Machine-learning estimates, not calculations

BaAg5(11-21) [P6/mmm] deposited on YPt2(110) [Fd-3m]
functional: estimated r2SCAN+rVV10
work of separation: 2.26 J/m²

Be(10-10) [P63/mmc] deposited on PtCoO2(0001) [R-3m]
functional: estimated r2SCAN+rVV10
work of separation: 6.19 J/m²

P-6m2 MoP(10-11) on F-43m CdS(110)
functional: estimated r2SCAN+rVV10
remark: this method failed a lab check: work of separation
work of separation: 1.7 J/m²

Pm-3m LaPb3(100) on P4/mmm TiAlN2(001) [rock salt (100)]
functional: estimated r2SCAN+rVV10
work of separation: 1.35 J/m²

ThNi2(10-11) [P6/mmm] deposited on AuZn(100) [Pm-3m]
functional: estimated r2SCAN+rVV10
work of separation: 2.73 J/m²

ScAs(100) [Fm-3m] deposited on Bi2Al4O9(001) [Pbam]
functional: estimated r2SCAN+rVV10
remark: this method failed a lab check: work of separation
work of separation: 0.95 J/m²

YPd3(111) [Pm-3m] deposited on Si3N4(10-10) [P63/m]
functional: estimated r2SCAN+rVV10
remark: this method failed a lab check: work of separation
work of separation: 2.56 J/m²

Fm-3m LaSe(100) on Pm-3n Nb3Pt(110)
functional: estimated r2SCAN+rVV10
work of separation: 2.27 J/m²